Output of a DFT surrogate

crystal & space group & system & theory & result \\
\hline
Zr₃Pd₂CoZn₃ & #189 & - & ML-r²SCAN & D_calc 8.27 g/cm^3 \\
Pbcn CaNb2O6(010) on R3m Sb2TeSe2(0001) & - & - & ML-r2SCAN+rVV10 & closest atomic contact across the interface 3.09 Å \\
RbY(SeO4)2 & P-3 & - & ML-r2SCAN with spin–orbit coupling & SOC-corrected r2SCAN band gap 5.02 eV \\
BaAcAgTe₃ & #63 & - & ML-r2SCAN+rVV10 & constant-volume specific heat capacity at 298 K 0.175 kJ/(kg K) \\
MgTiO₃ & #148 & temperature: 300 K & ML-r2SCAN+U & wavenumber below which vibrational modes carry 90% of the heat current 253 cm⁻¹ \\
Sc₂BSb & #51 & - & ML-r²SCAN & average imaginary part of the interband relative permittivity (800–2500 nm) 20.1 \\
Ac3Sc2I6Br4F5 & P1 & - & ML-r2SCAN+rVV10 & energy separation between the two highest valence bands 0.085 eV \\
InIBrF & R3m & - & ML-HSE06 & predicted minimum direct band gap with spin-orbit coupling 2.20 eV \\
SrSiS₃ & #62 & - & ML-r²SCAN & elastic constant C66 21.0 GPa \\
Ru₄PtCr₃ & #47 & - & ML-r²SCAN & lowest volume plasmon energy Ep 10.8 eV \\
BaSr₅Ca₂Y₃Pt₄ & #86 & - & ML-r²SCAN & plasmonic FOM (−Re ε/Im ε) at 633 nm 0.46 \\
Ac₂Ir₅Si₄ & #69 & - & ML-r²SCAN & interband ε2 at 1.5 eV 16.3 \\